# Output of a DFT surrogate (not simulated directly)

With ML-r²SCAN, we obtain for trigonal Rh₇Ag₂(0001) surface in P3̄1m a vacuum work function of 4.5 eV.